Surrogate-model predictions for known or invented materials.

Q: What does ML-r2SCAN+rVV10 give for Sm<sub>3</sub>Mg<sub>3</sub>Nb<sub>2</sub>Al<sub>3</sub>Sn<sub>3</sub> (11-20) (No. 143)?
A: The E<sub>vac</sub> − E<sub>F</sub> is 3.9 eV.